Ti3WRh2 in P4/mmm by ML-DFT-r2SCAN → states at Fermi level with spin-orbit coupling 0.629 per eV per atom
Y2Ga2SnPd in Pnma by ML-DFT-r2SCAN → states at Fermi level with spin-orbit coupling 0.390 per eV per atom